Machine-learning estimates, not calculations

m-HfO2, Se_O substitutional defect with Si occupying one Hf site as its nearest neighbour by ML-predicted HSE06 (remark: shallow levels aren't counted) → thermodynamic +8/+6 level above the valence band 0.31 eV
4H-SiC, Mg_Si-S_Si complex by ML-predicted HSE06 (remark: shallow levels aren't counted) → location of ε(-1/-2) above the valence band edge 3.06 eV
corundum (Al2O3), substitutional Ba on the Al site and a single Zn atom replacing Al side by side by surrogate HSE06 (remark: shallow levels aren't counted) → position of the -1/-2 level above the VBM 2.38 eV
wurtzite AlN, nearest-neighbour pair of a single Ag atom replacing Al and Zn occupying one Al site by estimated HSE06 (remark: shallow levels aren't counted) → position of the -1/-2 level above the VBM 1.69 eV